# Approximate values from a learned model for known or invented materials (not calculations)

[ML-hybrid DFT (HSE06)] amorphous As27Ga18Te2S53 (remark: a learned potential made the glass): predicted bandgap energy with band tails omitted = 2.24 eV
[an ML model of a dielectric-dependent hybrid + SOC] AgNbO3/LaAlxLu1−xO3 (x = 0.25), coherently strained to (001)-oriented Ba0.5Ca0.5Sn0.75Ti0.25O3 (remark: this method failed a lab check): valence band step from the second layer to the first layer = 0.25 eV
[ML-r²SCAN+rVV10 with HSE06 band edges] Co(0001)/LaAlO3(10−10) (rhombohedral perovskite structure): n-type Schottky barrier = 1.91 eV
[ML-DFT (r2SCAN)] amorphous Ga54In38W8 oxide (remark: a learned potential made the glass): static k value = 13.8
[ML-DFT (r2SCAN)] NiMo14Cr (space group Cmmm): Drude plasma energy ħΩ_p = 4.76 eV
[ML-r²SCAN+rVV10] ML α-In2Se3 (octahedral In down) supported on TiS2: energy per unit area to separate the interface into unrelaxed slabs = 0.25 J/m^2
[ML-DFT (r2SCAN)] Zr (space group P6/mmm), Zn at infinite dilution: heat of solution with respect to the pure elemental solute = -0.12 eV
[ML-r²SCAN+rVV10] WHfMgO6 (201) surface (space group P42nm): E_surf = 1.45 J/m^2
[ML-hybrid DFT (HSE06)] GaBaKTeO6 (space group P-1) (remark: without LO-TO splitting): maximum zone-center phonon frequency (no LO-TO splitting) = 784 cm⁻¹
[ML-r²SCAN with hybrid band edges] amorphous Hf0.5Sc0.5O1.5N0.17 on InGaAs2 (remark: a learned potential made the glass; this method failed a lab check): conduction band step from the semiconductor to the insulator = 2.63 eV
[ML-HSE06, on the structure from r²SCAN+rVV10] Be2CdMgTe4 (space group Pc): high-frequency dielectric constant (HSE06) = 6.44
[ML-r²SCAN+rVV10] CuAu(101) on HfC(001) (rock salt structure) (remark: this method failed a lab check): ideal work of separation = 2.22 J/m^2
[ML-DFT (r2SCAN)] Au2Pd14InAl3Tb2 (100) surface (space group Pmm2): work function Φ = 4.46 eV
[ML-DFT (r2SCAN)] ErYAl (space group Imma), (101) surface: E_surf = 1.21 J/m^2
[ML-DFT (r2SCAN)] Na8Ca3LiO16 (space group Pm): enthalpy of formation = -1.50 eV per atom
[ML-DFT (r2SCAN)] Sc2CHF (space group Cc): B_0 = 113 GPa
[ML-r²SCAN+rVV10] a-GeTeS (atomic ratio Ge:Te:S = 54:12:34) (remark: a learned potential made the glass): formation energy per atom (E_form) = -0.07 eV per atom
[ML-DFT (r2SCAN)] Mg18Y12LaCa24Sr2 (space group R-3): Drude plasma energy ħΩ_p = 1.65 eV
[ML-DFT (r2SCAN)] VCoON (space group C2/m): rigidity modulus = 82 GPa
[ML-DD-RSH-CAM] SnAu2Cs2S4 (space group P-1), N_S (remark: further charges may be stable): E(0/1−) - E_VBM = 2.30 eV
[ML-DFT (r2SCAN)] ZnBa2TeO6 (space group P63mc): r2SCAN electronic dielectric constant = 3.94
[ML-r²SCAN+rVV10] Ba8P5Cl (space group I-4): effective mass of electrons = 0.63 m_0
[ML-DFT (r2SCAN)] GaNiHf (space group P63/mmc): B_0 = 157 GPa
[ML-r²SCAN with hybrid band edges] a-Al0.6Ge0.4O1.7/ML MoS2 (remark: a learned potential made the glass; this method failed a lab check): conduction band step from the semiconductor to the insulator = 1.28 eV